Surrogate-model predictions

Calculations on CuPd(110) on TaN(110) (rock salt structure) with ML-estimated r²SCAN+rVV10 (remark: this method has passed no lab check, and failed one on pairs that react) yield an ideal work of separation of 3.8 J/m².